Estimates for ideal, clean interfaces

ML-r2SCAN+rVV10 predicts that PdGe(011) (Pnma) covered by NbB(111) (Cmcm) has a work of separation of 2.98 J/m².

ML-r2SCAN+rVV10 gives TaSe<sub>3</sub>(001) (P2<sub>1</sub>/m) covered by NbRu(110) (P4/mmm) a work of separation of 2.24 J/m².

ML-r2SCAN+rVV10 predicts that Zr(10-10) (P6<sub>3</sub>/mmc) covered by TiC(100) (Fm-3m) has a work of separation of 3.28 J/m².

ML-r2SCAN+rVV10 gives Sb<sub>2</sub>Se<sub>3</sub>(101) (Pnma) covered by ZrSiSe(001) (P4/nmm) (remark: this method failed a lab check: work of separation) a work of separation of 0.21 J/m².

ML-r2SCAN+rVV10 predicts that Ta<sub>2</sub>C(0001) (P-3m1) covered by NbRh<sub>3</sub>(100) (Pm-3m) has a work of separation of 6.15 J/m².

ML-r2SCAN+rVV10 predicts that AlTaO<sub>4</sub>(010) (Pbcn) covered by BAsO<sub>4</sub>(100) (I-4) has a work of separation of 0.66 J/m².

ML-r2SCAN+rVV10 gives R-3m PtCoO2(0001) on P63/mmc InSe(0001) (remark: this method failed a lab check: work of separation) a work of separation of 1.74 J/m².

ML-r2SCAN+rVV10 predicts that CuInS<sub>2</sub>(110) (I-42d) covered by LuS(100) (Fm-3m) (remark: this method failed a lab check: work of separation) has a work of separation of 1.36 J/m².

ML-r2SCAN+rVV10 gives V(100) (Im-3m) covered by LaZn(100) (Pm-3m) a work of separation of 3.09 J/m².

ML-r2SCAN+rVV10 predicts that HoRh(100) (Pm-3m) covered by NbPd<sub>3</sub>(101) (I4/mmm) has a work of separation of 4.72 J/m².

ML-r2SCAN+rVV10 predicts that TaN(100) (Fm-3m) covered by Li(110) (Im-3m) has a work of separation of 1.66 J/m².

ML-r2SCAN+rVV10 gives Cr(110) (Im-3m) covered by TaP(103) (I4<sub>1</sub>md) a work of separation of 3.64 J/m².

ML-r2SCAN+rVV10 gives TeO<sub>3</sub>(0001) (R-3c) covered by Fe<sub>2</sub>O<sub>3</sub>(0001) (R-3c) a work of separation of 2.14 J/m².

ML-r2SCAN+rVV10 gives AlTi<sub>4</sub>N<sub>3</sub>(0001) (P6<sub>3</sub>/mmc) covered by Ag(111) (Fm-3m) a work of separation of 3.64 J/m².

ML-r2SCAN+rVV10 gives HfSiO<sub>4</sub>(101) (I4<sub>1</sub>/amd) covered by Ta<sub>4</sub>N<sub>5</sub>(100) (I4/m) (remark: this method failed a lab check: work of separation) a work of separation of 1.78 J/m².

ML-r2SCAN+rVV10 predicts that Pm-3m AuZn(110) on Pmn21 WTe2(001) has a work of separation of 0.57 J/m².

ML-r2SCAN+rVV10 predicts that Cu<sub>2</sub>HgGeS<sub>4</sub>(001) (I-42m) covered by ZrSe<sub>3</sub>(001) (P2<sub>1</sub>/m) has a work of separation of 0.34 J/m².

ML-r2SCAN+rVV10 gives MgI<sub>2</sub>(0001) (P-3m1) covered by Co<sub>2</sub>Al<sub>9</sub>(101) (P2<sub>1</sub>/c) (remark: this method failed a lab check: work of separation) a work of separation of 0.33 J/m².

ML-r2SCAN+rVV10 gives LiGa(110) (Fd-3m) covered by AuZn(110) (Pm-3m) a work of separation of 1.88 J/m².

ML-r2SCAN+rVV10 gives Rb<sub>2</sub>SnCl<sub>6</sub>(111) (Fm-3m) covered by PbF<sub>2</sub>(111) (Fm-3m) a work of separation of 0.34 J/m².

ML-r2SCAN+rVV10 predicts that Sr<sub>2</sub>GeSe<sub>4</sub>(100) (Ama2) covered by Nb<sub>5</sub>Te<sub>4</sub>(100) (I4/m) (remark: this method failed a lab check: work of separation) has a work of separation of 0.55 J/m².

ML-r2SCAN+rVV10 gives a film of Re(0001) on Nb<sub>2</sub>O<sub>5</sub>(100) (B-type pentoxide type) (remark: this method failed a lab check: a work of adhesion's change between two substrates) a work of separation of 1.46 J/m².

ML-r2SCAN+rVV10 gives GaP(100) (F-43m) covered by BaWO<sub>4</sub>(001) (I4<sub>1</sub>/a) a work of separation of 0.8 J/m².

ML-r2SCAN+rVV10 gives R-3 CaSnO3(0001) on Fm-3m SrF2(111) a work of separation of 0.48 J/m².